Q: What does ML-r2SCAN+rVV10 give for the Ti-ended 211 MAX-structured Ti₂SnC(0001)–CoAl(110) interface (remark: this method failed a lab check)?
A: The separation work is 4.65 J m-2.

Task: estimate the ML-r2SCAN meta-GGA result for largely disordered AlIr on amorphous HfO2 (remark: a learned potential made the glass; this method failed a lab check).
Answer: effective work function (EWF) 4.05 eV

Task: estimate the ML-r2SCAN+rVV10 result for cuprite Cu₂O(110)/hexagonal ScAl₃C₃(0001), lattice match 2 (remark: this method failed a lab check).
Answer: ideal work of separation (W_sep) 3.02 J m-2

Q: What does ML-r2SCAN meta-GGA give for Zn2Sn2SbP3 (space group P2221)?
A: The high-frequency dielectric constant ε∞ (r2SCAN) is 12.7.

Task: estimate the ML-r2SCAN+rVV10 with HSE06 band edges result for P42/mnm TiO2(110) on I4/mmm Ca4As2O(001).
Answer: valence band offset Ev(TiO₂) − Ev(Ca₄As₂O) -2.94 eV

Task: estimate the ML-HSE06 hybrid DFT result for LaLiTe₂ (space group R3̄m, #166).
Answer: estimated band gap 1.72 eV

Q: What does ML-r2SCAN meta-GGA give for Co₂O₂CN₂(101̄1) (space group P3̄m1, #164)?
A: The E_vac − E_VBM is 5.41 eV.

Q: What does ML-r2SCAN meta-GGA give for Sn₂Ni₁₈GaSb₂Se (space group P6₃/mmc, #194)?
A: The estimated band gap is 0.00 eV.